# Properties predicted by machine learning for possibly hypothetical materials

formula	space group	method	resistivity times mean free path along worst axis [×10⁻¹⁶ Ω m²]
kagome KV₃Sb₅	-	ML-r2SCAN+rVV10	175
trigonal ZnGa₂Cu₂P₄Pd	P3̄m1, no. 164	ML-r²SCAN	62
tetragonal Sc₆CrFe₂B₁₈	I4̄m2, no. 119	ML-r²SCAN	62
orthorhombic Ni₂Cu₂Zn₇	Imm2, no. 44	ML-r²SCAN	14.2